| crystal | space group | system | theory | IP [eV] |
|---|---|---|---|---|
| Cd1 Hg1 Li4 O4 | #187 | (11-20) face | ML-r²SCAN+U+rVV10 | 5.17 |